- amorphous 52MgO·35SiO2·13TiO2: an ML model of a learned potential density ρ 2.88 g/cm3
- amorphous Ge21Sb25Si18Te28Se8: an ML model of a learned potential density ρ 4.97 g/cm3
- amorphous Mg4As14S82: an ML model of a learned potential density ρ 2.32 g/cm3
- amorphous 48.6Y2O3·31.5La2O3·19.8TeO2: an ML model of a learned potential density ρ 5.28 g/cm3
- amorphous Sb13Te14S73: an ML model of a learned potential density ρ 3.39 g/cm3
- amorphous Ge7Se93: an ML model of a learned potential density ρ 4.02 g/cm3
- amorphous Si16As15Te69: an ML model of a learned potential density ρ 4.93 g/cm3
- amorphous Pt64Y36 oxynitride with 29% N: an ML model of a learned potential density ρ 5.56 g/cm3